# Values estimated by a neural network for materials that may not exist (not calculations)

* SiGa3 (R-3, #148): ML-r2SCAN, quasi-harmonic to first order direction-averaged linear expansion coefficient α_L(300 K) computed with the r2SCAN functional 15.8 ×10⁻⁶ K⁻¹
* La2Mg5Te4P2S (P21/c, #14): ML-r2SCAN+rVV10 CBM effective mass 0.68 m_e
* intermetallic Nb6Co8SnW (C2, #5): ML-r²SCAN estimated band gap 0.00 eV
* Sr2InBiSe3O5 (Cmc21, #36): ML-HSE estimated band gap 2.32 eV
* PbZr0.25Sn0.75O3–K0.5Na0.5SbO3 heterointerface grown on SrTiO3(001): an ML model of a dielectric-dependent hybrid + SOC (remark: this method failed a lab check) valence band lineup (PbZr0.25Sn0.75O3 measured from K0.5Na0.5SbO3) 1.31 eV
* Mo/AlSb(110) Schottky junction: ML-r²SCAN interfacial energy 1.18 J/m²
* AlS(SH) (Pnma, #62), (100) facet: ML-r²SCAN IP 6.63 eV
* non-crystalline Ni-Fe-Ta-P (32 at.% Fe, 13 at.% Ta and 13 at.% P, balance Ni): ML-r²SCAN (remark: a learned potential made the glass) mass density 9.65 g/cm³